Estimates, from a fitted model

Columns: ML-estimated fusion temperature [K]; ML-estimated Debye temperature Θ_D [K]; ML-estimated heat of formation [eV/atom]; ML-estimated volume per atom [Å³/atom]
Ru8Lu26Ge9 1679, 219, -0.73, 22.0
MoRb2Br6 815, 126, -1.35, 32.0
Cs3BIF11 567, 147, -2.55, 19.36
ZrP4 1445, 471, -0.68, 17.70
Cl3N 192, 160, 0.09, 25.0
Au2Sb 878, 166, -0.02, 20.0
Co9Ge 1492, 430, -0.07, 11.40
RhGeF7 832, 359, -2.21, 11.92
LuBr3 (lutetium(III) bromide) 1227, 136, -2.12, 33.2
SrAl2GeS6 1267, 311, -1.33, 22.3
NaNdSiSe4 1200, 203, -1.38, 26.4
YCs3Br6 1066, 121, -2.19, 42.3
Mn0.9Fe0.1 1431, 424, -0.06, 12.52
YOBr (yttrium oxide bromide) 1657, 261, -3.31, 20.2
BiLiSe2O8 907, 317, -1.10, 13.14
Cu5La 1224, 270, -0.13, 15.86